A fitted model's guesses for possibly hypothetical materials (not first-principles results).

- Ag2CaSn2Sr2 (space group No. 166): ML-r²SCAN C11 89 GPa
- In3Nb12V (space group No. 123): ML-r²SCAN C11 227 GPa